Surrogate-model predictions

## HfZrO4 in Pc, 1NN complex of an empty Hf lattice site with the S_O substitutional defect, an ordered alloy
surrogate HSE06 results
binding energy (positive if they attract) (S_O(+2) + v_Hf(-4) → S_O–v_Hf(-2)): 3.9 eV

## bixbyite In2O3 in Ia-3, 1NN complex of Sc substituting for In with substitutional C on the O site
estimated HSE06 results
binding energy in the neutral charge state: 0.21 eV